Estimates, from a fitted model

# ML-estimated c lattice parameter [Å]; ML-estimated Debye temperature Θ_D [K]; ML-estimated average volume per atom [Å³]; ML-estimated enthalpy of formation from the elements [eV/at.]; ML-estimated incompressibility [gigapascals]
tetragonal FeDy2HgO5 (#127) = 6.96, 300, 13.35, -2.6, 140
Bi2ZnPdO6 (P4mm) = 7.53, 280, 13.19, -1.1, 100
trigonal Mg(CdP)2 (#164) = 7.00, 280, 20.8, -0.43, 63
hexagonal AgCo0.98Zn0.02O2.06 (#194) = 17.59, 370, 10.94, -1.0, 180
Sr3CdSiO6 (R-3c) = 10.86, 390, 14.08, -2.9, 100
PbEuTiO4 (P-421m) = 7.03, 310, 14.82, -2.8, 80
rhombohedral CaCe2NaF2 (#146) = 11.14, 240, 24.5, -2.2, 39
tetragonal Ba2MgCaSeO3 (#129) = 11.06, 320, 19.72, -2.8, 69